Estimated by a model fitted to DFT

{"formula": "tantalum diantimonide (10-1) (C2/m)/HfW2(111) (Fd-3m)", "xc": "surrogate r²SCAN+rVV10", "separation work [J m-2]": 3.01}
{"formula": "terbium arsenide (100) (Fm-3m)/HfIr3(100) (Pm-3m)", "xc": "surrogate r²SCAN+rVV10", "separation work [J m-2]": 3.78}
{"formula": "P-6m2 MoP(10-10) on Fd-3m TiW(110) [bcc (110)]", "xc": "surrogate r²SCAN+rVV10", "separation work [J m-2]": 4.64}
{"formula": "copper cadmium germanium sulfide (010) (Pmn21)/potassium triselenide (110) (Cmc21)", "xc": "surrogate r²SCAN+rVV10", "separation work [J m-2]": 0.48}